PbHfxTi1−xO3 (x = 0.5)–BaxSr1−xHfO3 (x = 0.5) heterointerface on PbHf0.5Ti0.5O3(001) by an ML model of a dielectric-dependent hybrid + SOC (remark: this method failed a lab check) -> conduction band offset of the second layer with respect to the first layer 1.51 eV
LaAlO3–NaTaxNb1−xO3 (x = 0.75) heterointerface on SrTiO3(001) by an ML model of a dielectric-dependent hybrid + SOC (remark: this method failed a lab check) -> conduction band offset of the second layer with respect to the first layer -1.52 eV
BaSnxGe1−xO3 (x = 0.75)–KTaO3 heterointerface on Ca0.5Pb0.5Zr0.5Hf0.5O3(001) by an ML model of a dielectric-dependent hybrid + SOC (remark: this method failed a lab check) -> conduction band offset of the second layer with respect to the first layer 1.23 eV
NaSbO3/K0.5Ag0.5SbO3 on YScO3(001) by an ML model of a dielectric-dependent hybrid + SOC (remark: this method failed a lab check) -> conduction band offset of the second layer with respect to the first layer -0.76 eV